monolayer WSe2/Zn(10-10) by ML-r2SCAN+rVV10 → energy per unit area to separate the interface into unrelaxed slabs 0.40 J m-2
monolayer MoTe2 on IrTe2 by ML-r2SCAN+rVV10 → energy per unit area to separate the interface into unrelaxed slabs 0.35 J m-2
monolayer ZrSe2/Ag(110) by ML-r2SCAN+rVV10 → energy per unit area to separate the interface into unrelaxed slabs 0.89 J m-2
monolayer WS2 on Sb(0001) by ML-r2SCAN+rVV10 → energy per unit area to separate the interface into unrelaxed slabs 0.25 J m-2
monolayer MoSSe (Se side down)/ZrSiSe by ML-r2SCAN+rVV10 → energy per unit area to separate the interface into unrelaxed slabs 0.30 J m-2
monolayer GaTe/TiN(100) by ML-r2SCAN+rVV10 → energy per unit area to separate the interface into unrelaxed slabs 0.53 J m-2
monolayer ZrNCl/Cd(0001) by ML-r2SCAN+rVV10 → energy per unit area to separate the interface into unrelaxed slabs 0.36 J m-2
monolayer GaTe/Pd(110) by ML-r2SCAN+rVV10 → energy per unit area to separate the interface into unrelaxed slabs 1.57 J m-2
monolayer SnSe/CoSi2(110) by ML-r2SCAN+rVV10 → energy per unit area to separate the interface into unrelaxed slabs 1.60 J m-2
monolayer antimonene/Mg(10-10) by ML-r2SCAN+rVV10 → energy per unit area to separate the interface into unrelaxed slabs 0.63 J m-2
monolayer PbI2 on VTe2 by ML-r2SCAN+rVV10 → energy per unit area to separate the interface into unrelaxed slabs 0.20 J m-2
monolayer SnS on TiN(100) by ML-r2SCAN+rVV10 → energy per unit area to separate the interface into unrelaxed slabs 0.74 J m-2